Machine-learning estimates for materials that may not exist:

* As4HgIn2Nb (I-42m, No. 121): ML-HSEsol predicted energy gap 0.0 eV
* SnHg2GeH34C16S2 (P2_1/c, No. 14): ML-HSE predicted energy gap 3.7 eV
* Cd4Cs4I16K3Rb (P2_1/m, No. 11): ML-HSE predicted energy gap 3.6 eV
* Cs2Rb2HgSe2 (R-3m): ML-HSE predicted energy gap 2.7 eV
* C8Mg16S7SeY8 (P4/mmm, No. 123): ML-HSE predicted energy gap 0.0 eV
* AlO3Rh (P6_3/mmc, No. 194): ML-evGW0 predicted energy gap 3.8 eV
* Co7Li4Nb7NpO33 (Cm, No. 8): ML-HSE predicted energy gap 2.9 eV
* CrSe36W17 (P-6m2, No. 187): ML-HSE06+D3 predicted energy gap 0.2 eV
* GaHoPt (P6_3/mmc, No. 194): ML-HSE (remark: 4f levels left out) predicted energy gap 0.0 eV
* Al2Gd4O10Pt (P-1, No. 2): ML-HSE predicted energy gap 3.6 eV
* Cu2GeMnS4 (I-42m, No. 121): ML-HSE predicted energy gap 2.0 eV
* Br2Cl2Na2V (Cmmm, No. 65): ML-HSE predicted energy gap 4.2 eV